C10H14I2O6S2 (P21/c, monoclinic); ML-r²SCAN+rVV10; predicted bandgap: 3.77 eV
monoclinic Al2O3(100) covered by hexagonal Pt2Si3(0001); ML-r²SCAN+rVV10 (remark: this method failed a lab check); separation work: 0.62 J/m2